Approximate values: calculated results with some random noise added.

The approximate HSE06 + spin-orbit coupling electron barrier from the first layer into the second for the interface of Ge with AlxGa1−xAs (x = 0.75) on Ge(110) (remark: this method failed a lab check: barrier for electrons) is about -0.1 eV.
The electron barrier from the first layer into the second obtained with approximate HSE06 + spin-orbit coupling for Ge/Si0.6875Ge0.3125 on Si0.5Ge0.5(001) is about -0.43 eV.
Based on approximate HSE06 + spin-orbit coupling, the electron barrier from the first layer into the second for the interface of InxAl1−xAs (x = 0.4375) with InxAl1−xAs (x = 0.5625) on In0.375Ga0.625As(001) is estimated at about 0.03 eV.
With the approximate HSE06 + spin-orbit coupling functional, the electron barrier from the first layer into the second for the interface of In0.125Al0.125Ga0.75As with GaAs1−xSbx (x = 0.4375) on InP(001) works out to -0.06 eV.
The value we adopt for the approximate HSE06 + spin-orbit coupling electron barrier from the first layer into the second of the interface of In0.25Ga0.75As0.5625P0.4375 with In0.125Al0.4375Ga0.4375As on GaAs(001) is about 0.4 eV.
